Estimates for ideal, clean interfaces

Q: What does ML-estimated r2SCAN+rVV10 give for YCuS$_2$ (100) (Pnma) covered by Ru (10-10) (P6$_3$/mmc) (remark: this method failed a lab check: work of separation)?
A: The interface separation energy is 1.93 J m-2.

Q: What does ML-estimated r2SCAN+rVV10 give for RbLuS$_2$ (10-14) (R-3m) covered by Sr$_2$NBr (10-14) (R-3m)?
A: The interface separation energy is 1.2 J m-2.

Task: estimate the ML-estimated r2SCAN+rVV10 result for CsS (011) (Immm) covered by Sm$_2$O$_2$S (01-11) (P-3m1).
Answer: interface separation energy 0.32 J m-2

Q: What does ML-estimated r2SCAN+rVV10 give for P-3m1 MgBe2N2(10-11) on P4/nmm LaCuOS(001)?
A: The interface separation energy is 1.08 J m-2.

Task: estimate the ML-estimated r2SCAN+rVV10 result for SrZrO$_3$ (110) (Pm-3m) covered by KH (110) (Fm-3m).
Answer: interface separation energy 0.9 J m-2

Q: What does ML-estimated r2SCAN+rVV10 give for an Os (0001) coating on polar orthorhombic hafnia-structured HfO$_2$ (100) (remark: this method failed a lab check: a work of adhesion's change between two substrates)?
A: The work of interfacial separation per unit area is 1.74 J m-2.

Task: estimate the ML-estimated r2SCAN+rVV10 result for Ir (111) (Fm-3m) covered by TiIr$_3$ (110) (Pm-3m).
Answer: interface separation energy 5.02 J m-2

Q: What does ML-estimated r2SCAN+rVV10 give for YMg (100) (Pm-3m) covered by LaSe (100) (Fm-3m)?
A: The interface separation energy is 1.16 J m-2.

Q: What does ML-estimated r2SCAN+rVV10 give for AlAs (111)B (F-43m) covered by GaAs (111)A (F-43m)?
A: The interface separation energy is 2.57 J m-2.

Task: estimate the ML-estimated r2SCAN+rVV10 result for ScAl$_3$ (111) (Pm-3m) covered by Ti$_6$O (0001) (P-31c).
Answer: interface separation energy 3.88 J m-2

Task: estimate the ML-estimated r2SCAN+rVV10 result for I4/mcm Fe2B(101) on P-6m2 NbN(10-12).
Answer: interface separation energy 3.69 J m-2

Task: estimate the ML-estimated r2SCAN+rVV10 result for V (100) (Im-3m) covered by In (101) (I4/mmm).
Answer: interface separation energy 2.88 J m-2

Q: What does ML-estimated r2SCAN+rVV10 give for Hf$_5$Te$_4$ (110) (I4/m) covered by V (100) (Im-3m)?
A: The interface separation energy is 2.09 J m-2.

Task: estimate the ML-estimated r2SCAN+rVV10 result for TiO$_2$ (110) (P4$_2$/mnm) covered by TmIn$_3$ (110) (Pm-3m) (remark: this method failed a lab check: work of separation).
Answer: interface separation energy 1.61 J m-2

Task: estimate the ML-estimated r2SCAN+rVV10 result for a La (111) coating on TiC (001) (remark: this method has passed no lab check, and failed one on pairs that react).
Answer: work of interfacial separation per unit area 2.32 J m-2

Task: estimate the ML-estimated r2SCAN+rVV10 result for F-43m InP(110) on Pm-3m CsPbF3(110).
Answer: interface separation energy 0.51 J m-2